Estimates from a network trained on simulations

- TiHfPd₄ intermetallic in #12: ML-r²SCAN interband ε2 (5 eV) 10
- NiGe₄Pd₆Rh₂ in #187: ML-r²SCAN interband ε2 (5 eV) 8.2
- AgCoNiSn intermetallic in #216: ML-r²SCAN interband ε2 (5 eV) 8.5
- RaAg in Cmcm: ML-r²SCAN interband ε2 (5 eV) 2.6
- TiNiPd3 in C2/m: ML-r²SCAN interband ε2 (5 eV) 6.3
- Pd₃Zn₂Sb (palladium zinc antimonide) in #63: ML-r²SCAN interband ε2 (5 eV) 7.0
- Tb₂Ir₂Ge (terbium iridium germanide) in #10: ML-r²SCAN interband ε2 (5 eV) 9
- filled skutterudite LaFe₄P₁₂: ML-r²SCAN interband ε2 (5 eV) 20
- Pr3MgNb4 in P4/mmm: ML-r²SCAN interband ε2 (5 eV) 7.0
- CrAl₂Ge (chromium aluminum germanide) in #63: ML-r²SCAN interband ε2 (5 eV) 14
- BaMn intermetallic in #194: ML-r2SCAN+rVV10 interband ε2 (5 eV) 2.7
- Re3CoOs in Cmcm: ML-r²SCAN interband ε2 (5 eV) 15
- Sr₆MgCu₅ intermetallic in #65: ML-r²SCAN interband ε2 (5 eV) 3.0
- NbPt₁₂Si₃ (niobium platinum silicide) in #123: ML-r²SCAN interband ε2 (5 eV) 9
- La₅GeS₄ in #87: ML-r2SCAN+rVV10 interband ε2 (5 eV) 5.3
- TiTa5Nb6 in Immm: ML-r²SCAN interband ε2 (5 eV) 20
- AgAuMg₁₄ intermetallic in #38: ML-r²SCAN interband ε2 (5 eV) 0.81
- Y₆PdSe₂S₃ in #12: ML-r²SCAN interband ε2 (5 eV) 5.6
- YAg₄Sn₃ intermetallic in #123: ML-r²SCAN interband ε2 (5 eV) 5.3
- NaCu₉ intermetallic in #129: ML-r²SCAN interband ε2 (5 eV) 4.0
- Hf₆PtIn₂ intermetallic in #189: ML-r²SCAN interband ε2 (5 eV) 9
- MnFe₇Cu₈Ge₈ (manganese iron copper germanide) in #129: ML-r²SCAN interband ε2 (5 eV) 9
- Ba₃Br₂O₇ in #139: ML-r²SCAN interband ε2 (5 eV) 1.2
- Hf₂TiIr₃ intermetallic in #71: ML-r²SCAN interband ε2 (5 eV) 15
- Ti₆CrGe (titanium chromium germanide) in #187: ML-r²SCAN interband ε2 (5 eV) 8.1
- Ti₂Pd₃Pt₃ intermetallic in #194: ML-r²SCAN interband ε2 (5 eV) 7.0
- Bi₄As₂S₃ in #166: ML-r2SCAN+rVV10 interband ε2 (5 eV) 5.2
- YCu4Se2 in P1: ML-r²SCAN interband ε2 (5 eV) 7.5
- Ta5Ru4Si4 in I4/m: ML-r²SCAN interband ε2 (5 eV) 11
- Ca₉Zn₂Si₂Ge₃ in #10: ML-r²SCAN interband ε2 (5 eV) 5.8
- Sr12Cu6Al in Im-3: ML-r²SCAN interband ε2 (5 eV) 2.3
- Ni₃AuSn₆ intermetallic in #166: ML-r²SCAN interband ε2 (5 eV) 7.1